Compound; Symmetry; Functional; Reflectance (550 nm) [%]
CuGe4; P4/nbm, tetragonal; ML-r2SCAN; 72.3